Rough figures, taken from calculations and perturbed at random.

The approximate HSE06 prediction for the binding energy (positive if they attract) (between neutral defects) of Al(Ge)-v(O) in alpha-quartz germania (P3121, #152) is 1.5 eV.
The entry for Sb(Si)-Te(Si) in Si (silicon) records the approximate HSE06 binding energy (positive if they attract) (between neutral defects) as about 1.02 eV.
The entry for Fe(Ga)-N(i) in GaN (gallium(III) nitride) records the approximate HSE06 binding energy (positive if they attract) (between neutral defects) as 1.5 eV.
The binding energy (positive if they attract) (between neutral defects) that approximate HSE06 assigns to Sn(In)-Sn(In) in InP (indium(III) phosphide) is -0.47 eV.
The binding energy (positive if they attract) (between neutral defects) for Al(Ti)-H(i) in rutile titania (remark: sensitive to the host's soft mode), according to approximate HSE06, is 2.82 eV.
If approximate HSE06 is used for C(Si)-K(i) in α-quartz silicon dioxide, the resulting binding energy (positive if they attract) (between neutral defects) is 2.82 eV.
In this work, the binding energy (positive if they attract) (between neutral defects) for Al(Ga)-v(N) in GaN (gallium(III) nitride) at the approximate HSE06 level is 0.14 eV.
